Calculated results with some random noise added

Compound  Symmetry  Case  Theory  Remark  Result
crystalline InGaZnO4, with Ga and Zn ordered in rows  -  Ga replacing a Zn atom next to an extra, interstitial O atom  approximate HSE06  -  binding energy of the +1 complex -0.32 eV
theta-Al2O3  -  Si at a site normally held by Al in the first coordination shell of one Si atom in place of a host Al atom  approximate HSE06  -  binding energy (positive if they attract) (between neutral defects) 1.66 eV
cubic GaP  -  Ga vacancy immediately neighbouring an empty P lattice site  approximate HSE06  v_Ga can rearrange into a lower defect; v_P can rearrange into a lower defect  binding energy (positive if they attract) (v_Ga(-3) + v_P(+1) → v_Ga–v_P(-2)) 2.62 eV
4H-SiC  -  antisite Si on the C sublattice paired with a vanadium atom occupying a Si lattice site  approximate HSE  -  binding energy (energy released on pairing) for neutral defects 1.16 eV
cubic diamond (C)  -  Al occupying one C site and Mg occupying one C site side by side  approximate HSE06  -  energy gain upon Al_C(0) + Mg_C(+1) → Al_C–Mg_C(+1) 3.86 eV
bixbyite Y2O3  -  Zr on Y's site next to interstitial H  approximate HSE06  -  binding energy associated with Zr_Y(0) + H_i(-1) → Zr_Y–H_i(-1) 0.19 eV
CuAu-I ordered InGaAs2  -  Be on Ga's site next to S on As's site, an ordered alloy  approximate HSE06  -  pair binding energy for a Fermi level at the valence band's top 0.59 eV
baddeleyite-type HfO2  -  one Ta atom in place of a host Hf atom in the first coordination shell of C substituting for O  approximate HSE06  -  binding energy associated with C_O(-2) + Ta_Hf(0) → C_O–Ta_Hf(-2) 0.73 eV
ZnTe  F-43m  Cl_Te-V_Zn pair  approximate HSE06  -  pair binding energy at total charge +1 0.59 eV
bulk 2H-MoS2  -  carbon atom occupying a sulfur site paired with carbon on the sulfur site  approximate HSE06  -  complex binding energy, C_S(-1) + C_S(-1) → C_S–C_S(-2) 0.68 eV
beta-Si3N4  P63/m  Ge occupying one Si site paired with the Ti_Si substitutional defect at nearest-neighbour distance  approximate HSE06  -  energy gain upon Ge_Si(0) + Ti_Si(-1) → Ge_Si–Ti_Si(-1) 0.1 eV
alpha-quartz SiO2  P3221  B-on-Si substitution and an extra Na atom between lattice sites on neighbouring sites  approximate HSE06  -  binding energy for all-neutral constituents 6.64 eV
cubic Sc2O3  -  Al on Sc's site next to Mg on Sc's site  approximate HSE06  the host may rearrange around Al_Sc–Mg_Sc(+2); the host may rearrange around Mg_Sc(+1)  fixed-charge binding energy for Al_Sc(+1) + Mg_Sc(+1) → Al_Sc–Mg_Sc(+2) 0.19 eV
tetragonal SrTiO3  I4/mcm  complex of Mg replacing a Ti atom and a Mg atom occupying a Ti site  approximate HSE06  sensitive to the host's soft mode; the perfect host can distort, which the reference lacks  equilibrium binding energy at the conduction band's bottom -0.68 eV
wurtzite AlN  P63mc  Ca on Al's site next to Li on Al's site  approximate HSE06  the host may rearrange around Ca_Al–Li_Al(+2)  binding energy associated with Ca_Al(+1) + Li_Al(+1) → Ca_Al–Li_Al(+2) 1.23 eV
HfZrO4  Pc  nearest-neighbor pair of a vacant O site and substitutional Ta on the Hf sublattice, an ordered alloy  approximate HSE06  -  energy lowering upon pairing, Ta_Hf(+1) + v_O(+2) → Ta_Hf–v_O(+3) 0.19 eV